Estimated by a model fitted to DFT

| compound | functional | remark | work of separation [J/m²] |
|---|---|---|---|
| PtSb(101̄0)/zinc chloride (100) junction | ML-r2SCAN+rVV10 | this method failed a lab check: work of separation | 0.39 |
| scandium(0001) coating on cadmium fluoride (111) | ML-r2SCAN+rVV10 | this method failed a lab check: a work of adhesion's change between two substrates | 3.75 |
| R-3m BaGeF6(01-12) on Pnma Cd2GeAs4(001) | ML-r2SCAN+rVV10 | - | 0.29 |
| Im-3m Ta(100) on P63/mmc Ti(0001) | ML-r2SCAN+rVV10 | - | 4.34 |
| lanthanum phosphide (100)/ruthenium diphosphide (101) junction | ML-r2SCAN+rVV10 | - | 1.82 |
| nickel monoboride (111)/iron platinum (001) junction | ML-r2SCAN+rVV10 | - | 4.75 |
| iridium(111)/PtCoO₂(112̄0) junction | ML-r2SCAN+rVV10 | - | 2.9 |
| Hf₅Te₄(110)/zinc germanium nitride (010) junction | ML-r2SCAN+rVV10 | this method failed a lab check: work of separation | 1.67 |
| Pna21 BiInO3(100) on Pnma SrSnO3(010) | ML-r2SCAN+rVV10 | - | 1.41 |
| TmAu(110)/barium orthoplumbate (110) junction | ML-r2SCAN+rVV10 | this method failed a lab check: work of separation | 2.6 |
| monoclinic HZO(001) [ferroelectric hafnia (100)]/strontium peroxide (001) junction | ML-r2SCAN+rVV10 | - | 1.12 |
| Ni₃Sn₄(001)/calcium(111) junction | ML-r2SCAN+rVV10 | - | 1.9 |
| R-3m BaTiF6(01-12) on Fd-3m C(100) | ML-r2SCAN+rVV10 | - | 0.38 |
| palladium(110)/dysprosium dihydride (111) junction | ML-r2SCAN+rVV10 | - | 3.24 |
| LuRh₂(111)/tetraindium tritelluride (010) junction | ML-r2SCAN+rVV10 | this method failed a lab check: work of separation | 1.31 |
| β-Co(110)/NbBO₄(110) junction | ML-r2SCAN+rVV10 | this method failed a lab check: work of separation | 1.57 |
| Fm-3m YPo(100) on I41md NbP(101) | ML-r2SCAN+rVV10 | - | 2.46 |
| strontium hydride chloride (001)/tungsten diselenide (0001) junction | ML-r2SCAN+rVV10 | - | 0.16 |
| vanadium monoboride (010)/beryllium(0001) junction | ML-r2SCAN+rVV10 | - | 4.67 |
| indium(101)/LaPt₂(111) junction | ML-r2SCAN+rVV10 | - | 2.13 |
| lanthanum(001) coating on lead(II) oxide (001) | ML-r2SCAN+rVV10 | this method failed a lab check: a work of adhesion's change between two substrates | 0.66 |
| zirconium(101̄1)/Hf₃Si₂(111) junction | ML-r2SCAN+rVV10 | - | 3.97 |
| diyttrium carbide (0001)/SrMg₂Bi₂(0001) junction | ML-r2SCAN+rVV10 | this method failed a lab check: work of separation | 1.32 |
| calcium titanate (001)/zinc monoarsenide (010) junction | ML-r2SCAN+rVV10 | - | 0.71 |